Machine-learning estimates, not calculations

Calculations on $\mathrm{Sn_{Al}}$–$\mathrm{C_{Al}}$ in corundum (aluminum oxide) with surrogate HSE (remark: shallow levels aren't counted) yield an ε(+/0) − E$_{v}$ of 4.43 eV. With ML-HSE, we obtain for $\mathrm{Pd_{Si}}$–$\mathrm{Pd_{Si}}$ in silicon-I (remark: shallow levels aren't counted) an ε(0/-) − E$_{v}$ of 0.88 eV. With surrogate HSE, we obtain for Fe on Zr's site next to interstitial C in monoclinic ZrO2 [P21/c] (remark: shallow levels aren't counted) an ε(2-/4-) − E$_{v}$ of 4.29 eV. With estimated HSE, we obtain for $\mathrm{In_{Hf}}$–$\mathrm{Be_{Zr}}$ in ordered Hf$_{0.5}$Zr$_{0.5}$O$_{2}$ [Pc, No. 7] (an ordered alloy) (remark: shallow levels aren't counted) an ε(0/-) − E$_{v}$ of 1.06 eV. Calculations on $\mathrm{Mg_{Hf}}$–$\mathrm{Ag_{Hf}}$ in monoclinic hafnia [P2$_{1}$/c, No. 14] with estimated HSE (remark: shallow levels aren't counted) yield an ε(3-/4-) − E$_{v}$ of 2.39 eV. With surrogate HSE, we obtain for C on Ga's site next to Na on Ga's site in wurtzite GaN [P63mc] (remark: shallow levels aren't counted) an ε(0/-) − E$_{v}$ of 1.27 eV. With ML-predicted HSE, we obtain for $\mathrm{Ga_{N}}$–$\mathrm{C_{N}}$ in wurtzite aluminum nitride [P6$_{3}$mc, No. 186] (remark: shallow levels aren't counted) an ε(3+/2+) − E$_{v}$ of 1.44 eV. Calculations on $\mathrm{N_{i}}$–$\mathrm{H_{i}}$ in β-silicon nitride with ML-HSE (remark: shallow levels aren't counted) yield an ε(0/2-) − E$_{v}$ of 3.54 eV. With ML-HSE, we obtain for $\mathrm{Ni_{i}}$–$\mathrm{Mo_{Be}}$ in bromellite (beryllium oxide) (remark: shallow levels aren't counted) an ε(-/2-) − E$_{v}$ of 8.1 eV. With estimated HSE, we obtain for Ge on Si's site next to Sr on Si's site in HfSiO4 [I41/amd] (remark: shallow levels aren't counted) an ε(0/-) − E$_{v}$ of 2.02 eV. With estimated HSE, we obtain for $\mathrm{Se_{Si}}$–$\mathrm{Cl_{C}}$ in 4H-silicon carbide [P6$_{3}$mc, No. 186] (remark: shallow levels aren't counted) an ε(2+/+) − E$_{v}$ of 1.93 eV. With ML-predicted HSE, we obtain for Be on Ga's site next to O on P's site in zinc-blende GaP [F-43m] (remark: shallow levels aren't counted) an ε(0/2-) − E$_{v}$ of 1.87 eV.